Approximate values: calculated results with some random noise added.

We consider P-31m Li2ZrF6(10-10) on C2/m HgCdO2(11-1), for which the approximate r2SCAN+rVV10 work of separation per unit area is 0.76 J m⁻².
Approximate r2SCAN+rVV10 | hexagonal Ti(0001) on tetragonal Cu2HgSiTe4(001) (remark: this method failed a lab check: work of separation) | work of separation per unit area | 2.73 J m⁻²
At the approximate r2SCAN+rVV10 level, the work of separation per unit area for orthorhombic Ca2SnO4(010) on cubic BaO(100) is about 1.47 J m⁻².
In approximate r2SCAN+rVV10, the work of separation per unit area associated with orthorhombic Ir3Si4(100) on hexagonal InN(10-10) (remark: this method failed a lab check: work of separation) is 4.10 J m⁻².
The approximate r2SCAN+rVV10 interface separation energy for rutile-type ZnF2(100) with a W(110) overlayer (remark: the interface didn't stay intact; this method failed a lab check: a work of adhesion's change between two substrates) is 1.72 J m⁻².
The work of separation per unit area obtained with approximate r2SCAN+rVV10 for mullite-type Bi2Al4O9(100) on tetragonal CdSnP2(110) is about 0.45 J m⁻².
Property: work of separation per unit area; system: I4/mcm Mo5Si3(110) on I23 Bi12GeO20(100) (remark: this method failed a lab check: work of separation); approximate r2SCAN+rVV10 value: 1.74 J m⁻².
